Predictions of a model fitted to DFT for possibly hypothetical materials.

At the ML model of a learned potential level, melt-quenched amorphous La0.57Ta0.43Ox shows a density of 6.09 g/cm³. According to an ML model of a learned potential, amorphous Sc56Si44 oxynitride with 29% N has a density of 3.34 g/cm³. According to an ML model of a learned potential, melt-quenched amorphous Sr-Si-O-N (cation ratio Sr:Si = 57:43, N/(N+O) = 0.39) has a density of 3.90 g/cm³. According to an ML model of a learned potential, melt-quenched amorphous Al0.45Sc0.33Si0.22Ox has a density of 3.04 g/cm³. At the ML model of a learned potential level, amorphous Ga12Ta12Te76 shows a density of 5.58 g/cm³. At the ML model of a learned potential level, melt-quenched amorphous Ge–As–Te–Se–S (12 at.% Ge, 8 at.% As, 56 at.% Te, 9 at.% Se and 15 at.% S) shows a density of 4.86 g/cm³. At the ML model of a learned potential level, melt-quenched amorphous Ge–Sb–Te–Se (20 at.% Ge, 16 at.% Sb, 59 at.% Te and 5 at.% Se) shows a density of 5.55 g/cm³. At the ML model of a learned potential level, melt-quenched amorphous Ge–Si–Te–S (16 at.% Ge, 13 at.% Si, 15 at.% Te and 56 at.% S) shows a density of 2.71 g/cm³. At the ML model of a learned potential level, melt-quenched amorphous Si–Sb–Te (7 at.% Si, 16 at.% Sb and 77 at.% Te) shows a density of 5.66 g/cm³. According to an ML model of a learned potential, melt-quenched amorphous Ge–Si–Se (4 at.% Ge, 10 at.% Si and 86 at.% Se) has a density of 3.76 g/cm³. At the ML model of a learned potential level, amorphous Si41Mg38Al21 oxide shows a density of 2.62 g/cm³. According to an ML model of a learned potential, amorphous Si46Ta37Ti17 oxide has a density of 4.17 g/cm³. At the ML model of a learned potential level, melt-quenched amorphous As–Sb–Se–S (4 at.% As, 10 at.% Sb, 65 at.% Se and 21 at.% S) shows a density of 4.00 g/cm³. According to an ML model of a learned potential, melt-quenched amorphous SiScLaOx (Si:Sc:La = 79:12:9) has a density of 2.69 g/cm³. At the ML model of a learned potential level, melt-quenched amorphous Si-Al-Sc-O-N (cation ratio Si:Al:Sc = 50:36:14, N/(N+O) = 0.06) shows a density of 2.66 g/cm³. According to an ML model of a learned potential, melt-quenched amorphous Ge–Sb–Te–S (34 at.% Ge, 17 at.% Sb, 36 at.% Te and 13 at.% S) has a density of 5.23 g/cm³. According to an ML model of a learned potential, melt-quenched amorphous Al-Si-Ta-O-N (cation ratio Al:Si:Ta = 57:36:7, N/(N+O) = 0.3) has a density of 3.34 g/cm³. At the ML model of a learned potential level, melt-quenched amorphous Ga–Ge–Si–Se (9 at.% Ga, 51 at.% Ge, 12 at.% Si and 28 at.% Se) shows a density of 4.56 g/cm³. According to an ML model of a learned potential, melt-quenched amorphous Ga–Si–S (23 at.% Ga, 30 at.% Si and 47 at.% S) has a density of 2.71 g/cm³. At the ML model of a learned potential level, melt-quenched amorphous GaAlOx (Ga:Al = 72:28) shows a density of 3.95 g/cm³. According to an ML model of a learned potential, amorphous Sb49Sr36La15 oxide has a density of 4.72 g/cm³. At the ML model of a learned potential level, amorphous Al49Si45Ti6 oxynitride with 32% N shows a density of 2.83 g/cm³. At the ML model of a learned potential level, melt-quenched amorphous Mg0.42Sc0.31Ta0.27Ox shows a density of 5.15 g/cm³. At the ML model of a learned potential level, melt-quenched amorphous SiTaOx (Si:Ta = 76:24) shows a density of 3.36 g/cm³.